According to ML-HSE06 + SOC, the In0.1875Al0.125Ga0.6875As–InGaAs (In fraction 0.5) heterointerface, (001) orientation, at the in-plane lattice constant of InP (remark: this method failed a lab check) has a CBO (In0.5Ga0.5As − In0.1875Al0.125Ga0.6875As) of -0.21 eV.
According to ML-r²SCAN, tetragonal La2Nb2Ge2N [I4/mmm, No. 139] has a compression modulus of 107 GPa.
At the ML-r²SCAN level, B4Pd2CuZn [R-3m] shows a compression modulus of 185 GPa.
According to ML-r²SCAN, the (001) surface of Sc3Zr7C9 [P1] has a work function φ of 3.57 eV.
At the ML-r2SCAN+rVV10 level, the orthorhombic V2MoO8(010)/cubic Ar(111) interface (remark: this method failed a lab check) shows a work of separation W_sep of 0.12 J/m².
According to ML-r2SCAN+U, monoclinic NiTcO2 [C2/m, No. 12] has a compression modulus of 193 GPa.
According to ML-r²SCAN, orthorhombic Sb5O6(AsO4) [P2_12_12_1, No. 19] has a ΔHf of -1.40 eV/atom.
At the ML-r2SCAN+U and HSE06 level, monoclinic Na2Ti3Cl8 [C2/m, No. 12] shows an ε(0) of 5.18.
At the ML-r²SCAN level, HfPdNi [P23] shows a compression modulus of 175 GPa.
At the ML-r²SCAN level, tetragonal W2Co5HfB2 [P4/mbm, No. 127] shows a ΔHf of -0.25 eV/atom.
At the ML-HSE06 + SOC level, Zn0.8125Mg0.1875Se/In0.25Ga0.75As on InP(001) (remark: this method failed a lab check) shows a CBO (In0.25Ga0.75As − Zn0.8125Mg0.1875Se) of -0.57 eV.
At the ML-r²SCAN level, trigonal NaGaW2N4 [P-3m1, No. 164] shows a compression modulus of 242 GPa.
According to ML-HSE, monoclinic PdTi2(PO4)2(011) surface [P2_1/c, No. 14] (from the bulk band edges) has an IP of 6.85 eV.
According to an ML model of a dielectric-dependent hybrid + SOC, the CaZr0.5Ti0.5O3–NaTaO3 heterointerface, (001) orientation, at the in-plane lattice constant of K0.5Ag0.5TaO3 (remark: this method failed a lab check) has a VBO (CaZr0.5Ti0.5O3 − NaTaO3) of -0.07 eV.
According to ML-r2SCAN+rVV10 with HSE06 band edges, the cubic ZrIr3(100)/cubic BN(110) interface (remark: this method failed a lab check) has an n-type SBH of 3.13 eV.
At the ML-HSE level, the (110) surface of Sr3MgSn2 [Ibam] (from the bulk band edges) shows an IP of 2.59 eV.